Estimates for ideal, clean interfaces

LiTl(110) [Pm-3m]/RbTmO2(10-14) [R-3m]
functional: ML-estimated r²SCAN+rVV10
remark: this method failed a lab check: work of separation
work per unit area to separate the interface into two free surfaces: 0.8 J/m²

ThP(100) [Fm-3m]/Ti5Si4(001) [P4_12_12]
functional: ML-estimated r²SCAN+rVV10
work per unit area to separate the interface into two free surfaces: 2.01 J/m²

FeAs2(010) [Pnnm]/B(10-11) [R-3m]
functional: ML-estimated r²SCAN+rVV10
work per unit area to separate the interface into two free surfaces: 2.6 J/m²

FePd(101) [P4/mmm]/InVO4(010) [Cmcm]
functional: ML-estimated r²SCAN+rVV10
remark: this method failed a lab check: work of separation
work per unit area to separate the interface into two free surfaces: 1.54 J/m²

CoSi(111) [P2_13]/Na(111) [Im-3m]
functional: ML-estimated r²SCAN+rVV10
work per unit area to separate the interface into two free surfaces: 1.78 J/m²

Fm-3m Co(110) on I4/mcm Cr5B3(112)
functional: ML-estimated r²SCAN+rVV10
work per unit area to separate the interface into two free surfaces: 4.42 J/m²

I4/mmm Sr4P2O(001) on Fm-3m LiCl(100)
functional: ML-estimated r²SCAN+rVV10
work per unit area to separate the interface into two free surfaces: 0.46 J/m²

Co(10-10) [P6_3/mmc]/Tc(10-11) [P6_3/mmc]
functional: ML-estimated r²SCAN+rVV10
work per unit area to separate the interface into two free surfaces: 4.98 J/m²

Pm-3n Mo3Si(110) on Pmc21 ScAlN2(110) [wurtzite (10-10)]
functional: ML-estimated r²SCAN+rVV10
remark: this method failed a lab check: work of separation
work per unit area to separate the interface into two free surfaces: 2.92 J/m²

Mo3Al2C(110) [P4_132]/LiZnP(110) [F-43m]
functional: ML-estimated r²SCAN+rVV10
remark: this method failed a lab check: work of separation
work per unit area to separate the interface into two free surfaces: 1.98 J/m²

Ac(111) [Fm-3m]/LiF(100) [Fm-3m]
functional: ML-estimated r²SCAN+rVV10
remark: this method failed a lab check: work of separation
work per unit area to separate the interface into two free surfaces: 0.34 J/m²

SrS2(112) [I4/mcm]/BeTe(100) [F-43m]
functional: ML-estimated r²SCAN+rVV10
work per unit area to separate the interface into two free surfaces: 1.08 J/m²

ScAl3(100) [Pm-3m]/PmPo(100) [Fm-3m]
functional: ML-estimated r²SCAN+rVV10
work per unit area to separate the interface into two free surfaces: 1.25 J/m²

ScB2(11-20) [P6/mmm]/AgGaSe2(101) [I-42d]
functional: ML-estimated r²SCAN+rVV10
remark: this method failed a lab check: work of separation
work per unit area to separate the interface into two free surfaces: 1.55 J/m²

VNi3(001) [I4/mmm]/Ti5Se4(110) [I4/m]
functional: ML-estimated r²SCAN+rVV10
work per unit area to separate the interface into two free surfaces: 2.28 J/m²

Ni3P(110) [I-4]/TaN(11-20) [P-62m]
functional: ML-estimated r²SCAN+rVV10
work per unit area to separate the interface into two free surfaces: 2.24 J/m²

F-43m CuI(111)A on P-3m1 CaCd2P2(0001)
functional: ML-estimated r²SCAN+rVV10
work per unit area to separate the interface into two free surfaces: 0.74 J/m²

PtSb(10-10) [P6_3/mmc]/Mg(0001) [P6_3/mmc]
functional: ML-estimated r²SCAN+rVV10
work per unit area to separate the interface into two free surfaces: 1.44 J/m²

CdSe(11-20) [P6_3mc]/Cs2PtCl6(100) [Fm-3m]
functional: ML-estimated r²SCAN+rVV10
work per unit area to separate the interface into two free surfaces: 0.19 J/m²

PdCu3(100) [Pm-3m]/PbSe(110) [Fm-3m]
functional: ML-estimated r²SCAN+rVV10
remark: this method failed a lab check: work of separation
work per unit area to separate the interface into two free surfaces: 1.54 J/m²

CsAgO(110) [I4/m]/YVO4(100) [I4_1/amd]
functional: ML-estimated r²SCAN+rVV10
work per unit area to separate the interface into two free surfaces: 0.44 J/m²

Fe3Al(110) [Fm-3m]/Zr3Te(101) [I-4]
functional: ML-estimated r²SCAN+rVV10
work per unit area to separate the interface into two free surfaces: 2.5 J/m²

CuAu(101) on Nb2C(0001) (anti-CdI2 structure)
functional: ML-estimated r²SCAN+rVV10
remark: this method has passed no lab check, and failed one on pairs that react
reversible work per unit area to separate the interface into two free surfaces: 3.97 J/m²

Pnma Pt2Ge3(100) on Pm-3m Ti3AlN(110)
functional: ML-estimated r²SCAN+rVV10
work per unit area to separate the interface into two free surfaces: 4.63 J/m²